Surrogate-model predictions

Formula  Method  Remark  Result
Sb(0001)/Sb2TeSe2(0001) stack  ML-predicted r2SCAN+rVV10  this method failed a lab check: work of separation  separation work 0.36 J/m²
Be(0001)/tetragonal BaTiO3(110) stack  ML-predicted r2SCAN+rVV10  this method failed a lab check: work of separation  separation work 1.67 J/m²
La(111)/IrSi(011) (MnP structure) stack  ML-predicted r2SCAN+rVV10  this method has passed no lab check, and failed one on pairs that react  ideal work of separation (W_sep) 3.44 J/m²
Hf2Si(101)/AgScO2(01-12) stack  ML-predicted r2SCAN+rVV10  this method failed a lab check: work of separation  separation work 2.31 J/m²
Ba3SnO(110)/NaCl(100) stack  ML-predicted r2SCAN+rVV10  this method failed a lab check: work of separation  separation work 0.29 J/m²
Ag2BaS2(0001)/NiTiO3(0001) stack  ML-predicted r2SCAN+rVV10  -  separation work 1.16 J/m²
TiSi(001)/LaSeF(10-12) stack  ML-predicted r2SCAN+rVV10  this method failed a lab check: work of separation  separation work 1.15 J/m²
Pd(111)/GaPO4(10-10) stack  ML-predicted r2SCAN+rVV10  this method failed a lab check: work of separation  separation work 0.8 J/m²